Every entry in this file is a machine-learned estimate of what the listed functional would return, not a calculated or measured result. Some random noise has been added.

The value we adopt for the estimated HSE06 defect-pair binding energy (all species neutral, positive for attraction) of germanium containing an interstitial H atom and a substitutional Pt atom as nearest neighbours is about 2.2 eV.
What does estimated r2SCAN give for the dopant segregation energy (positive if the dopant prefers the semiconductor interior to every interface site) of the Na interstitial in the interfacial region of Gd3Si5/Ge(111) (remark: an idealized interface)? about -0.06 eV.
In estimated HSE06, the binding energy (neutral pair relative to its separate neutral parts, positive if bound) associated with one W atom in an interstitial position and Au at an interstitial site in adjacent positions in the rutile SnO2 lattice is 1.94 eV.
With estimated HSE06, the pair binding energy for the first-neighbour pair formed by N occupying one O site and an interstitial O atom in wurtzite BeO (remark: all defects neutral) is 2.55 eV.
Estimated r2SCAN+rVV10 | NiAl(110) on anti-CdI2-type Ta2C(01-11) with N at a coverage of 2/3 ML where the two meet (remark: this method has passed no lab check, and failed one on pairs that react) | relaxed work of separation (impurity left on the energetically preferred surface) | about 2.2 J/m²
Going by estimated r2SCAN+rVV10, the interfacial work of separation (both surfaces relaxed, impurity retained by the one that binds it more strongly) for the Ag(111)/Ti-ended 211 MAX-type Ti2SC(0001) interface with C at an areal density of 3.2 nm^-2 (remark: this method has passed no lab check, and failed one on pairs that react) should be 2.58 J/m2.
When fluorite-type CdF2(111) covered first with Cl at a dose of 3.4e14 cm^-2 and then with Ru(0001) (remark: not checked against measurements) is treated with estimated r2SCAN, the relaxed interfacial work of separation is about 0.2 J/m².
In the case of La (fcc) on Si(110) with a single Ta interstitial at the interface (remark: an idealized interface), the interfacial dopant segregation energy from estimated r2SCAN is -2.2 eV.
What does estimated HSE06 give for the neutral-interstitial binding energy of germanium containing a single Ti interstitial attached to a dopant-vacancy complex of composition P4V? 2.8 eV.
Modelling Sn occupying one Si site as a nearest neighbour of substitutional Ru on the Ge site in SiGe with estimated HSE06, one finds that the pair binding energy (neutral charge states, negative if unbound) is about -0.1 eV.
The estimated r2SCAN+rVV10 prediction for the relaxed interfacial work of separation of Pb(111) on X1 oxyorthosilicate-type La2SiO5(100) with H at 6.7 atoms per nm² where the two meet (remark: this method failed a lab check: a work of adhesion's change between two substrates) is about 0.40 J/m².
The table lists the estimated HSE06 neutral-pair binding energy for an interstitial W atom next to Al at an interstitial site in silicon as 0.8 eV.
The estimated r2SCAN value of the work of separation (relaxed, with the impurity staying on whichever surface gives the lower energy) for an overlayer of Sr(111) on N-ended ε-Fe2N-type Ta2N(-12-11) with C at a dose of 4.9e14 cm^-2 at the buried interface (remark: not checked against measurements) is 1.5 J/m².
The estimated r2SCAN+rVV10 number for the relaxed film-substrate work of separation of the Al(001)/ζ-Fe2N-type Mo2C(110) stack with Mg at a dose of 1.3e15 cm^-2 between the layers (remark: this method has passed no lab check, and failed one on pairs that react) is 1.8 J/m2.
Applied to B occupying one Si site at the interface of BaSi on Si(001) (remark: an idealized interface), estimated r2SCAN gives the interface segregation energy (referenced to the dopant inside the semiconductor, negative if the best interface site attracts it) as about -0.6 eV.
The neutral-state binding energy that estimated HSE06 assigns to a defect pair in SiGe (F-43m) with the Se-on-Ge substitution next to Re substituting for Si is 2.2 eV.
